Values estimated by a neural network for known or invented materials:

Calculations on a-Ga0.85Sr0.15O1.221N0.136 with ML-r2SCAN (remark: a learned potential made the glass) yield a predicted band gap Eg including band-tail states of 2.84 eV.
With ML-HSE06, we obtain for amorphous Ga85Al15 oxynitride with 9% N (remark: a learned potential made the glass) a predicted band gap Eg including band-tail states of 3.75 eV.
With ML-r²SCAN+D3, we obtain for a-Ge26Sb10Se52S12 (at.%) (remark: a learned potential made the glass) a predicted gap without tail states of 1.77 eV.
With ML-HSE06, we obtain for amorphous Si38Al35Y27 oxide (remark: a learned potential made the glass) a predicted band gap Eg including band-tail states of 5.65 eV.
With ML-HSE06, we obtain for a-(SiO2)0.839(SrO)0.124(Y2O3)0.036 (remark: a learned potential made the glass) a predicted band gap Eg including band-tail states of 5.67 eV.
Calculations on a-Si19Sb18Se63 (at.%) with ML-HSE06 (remark: a learned potential made the glass) yield a predicted gap without tail states of 2.48 eV.
Calculations on a-Ge33Si22Sb30Se15 (at.%) with ML-r²SCAN+D3 (remark: a learned potential made the glass) yield a predicted gap without tail states of 1.18 eV.
Calculations on amorphous Sb49Al43Ti8 oxynitride with 37% N with ML-r2SCAN (remark: a learned potential made the glass) yield a predicted band gap Eg including band-tail states of 2.08 eV.
Calculations on a-(MgO)0.667(La2O3)0.307(Al2O3)0.027 with ML-HSE06 (remark: a learned potential made the glass) yield a predicted band gap Eg including band-tail states of 4.67 eV.
Calculations on a-Ga10Si8Te16Se66 (at.%) with ML-r²SCAN+D3 (remark: a learned potential made the glass) yield a predicted gap without tail states of 1.28 eV.
Calculations on a-As22Te67S11 (at.%) with ML-r²SCAN+D3 (remark: a learned potential made the glass) yield a predicted gap without tail states of 0.99 eV.
With ML-r2SCAN, we obtain for amorphous As91Ta9 oxynitride with 12% N (remark: a learned potential made the glass) a predicted band gap Eg including band-tail states of 2.73 eV.
Calculations on amorphous Y59Sb41 oxide with ML-r2SCAN (remark: a learned potential made the glass) yield a predicted band gap Eg including band-tail states of 3.29 eV.
Calculations on amorphous Sb75Al21Ti4 oxynitride with 5% N with ML-r2SCAN (remark: a learned potential made the glass) yield a predicted band gap Eg including band-tail states of 2.40 eV.
With ML-HSE06, we obtain for amorphous Si56O31La13 oxide (remark: a learned potential made the glass) a predicted band gap Eg including band-tail states of 5.79 eV.
With ML-HSE06, we obtain for a-(SiO2)0.796(Al2O3)0.075(SrO)0.129 (remark: a learned potential made the glass) a predicted band gap Eg including band-tail states of 5.64 eV.
With ML-HSE06, we obtain for a-Ge41Te19Se40 (at.%) (remark: a learned potential made the glass) a predicted gap without tail states of 1.65 eV.
Calculations on a-Ge0.84Mg0.16O1.602N0.158 with ML-r2SCAN (remark: a learned potential made the glass) yield a predicted band gap Eg including band-tail states of 3.01 eV.
With ML-HSE06, we obtain for a-Si14Sb21Te23S42 (at.%) (remark: a learned potential made the glass) a predicted gap without tail states of 2.09 eV.
With ML-r2SCAN, we obtain for a-(MgO)0.527(Al2O3)0.236(La2O3)0.115(SiO2)0.122 (remark: a learned potential made the glass) a predicted band gap Eg including band-tail states of 3.97 eV.
Calculations on a-(SiO2)0.571(Al2O3)0.229(Y2O3)0.2 with ML-r2SCAN (remark: a learned potential made the glass) yield a predicted band gap Eg including band-tail states of 4.58 eV.
With ML-HSE06, we obtain for a-Ge28Si17As9Sb38Te8 (at.%) (remark: a learned potential made the glass) a predicted gap without tail states of 1.34 eV.
Calculations on a-Ge50Si25Te15Se10 (at.%) with ML-r²SCAN+D3 (remark: a learned potential made the glass) yield a predicted gap without tail states of 1.28 eV.
With ML-HSE06, we obtain for amorphous Sb21Ge19Se60 (remark: a learned potential made the glass) a predicted gap without tail states of 2.05 eV.